Estimates from a network trained on simulations for real and hypothetical materials (not first-principles results):

HfWMn [Imma], neutral Hf vacancy, Hf-rich; ML-DFT (r2SCAN); defect formation energy: 4.46 eV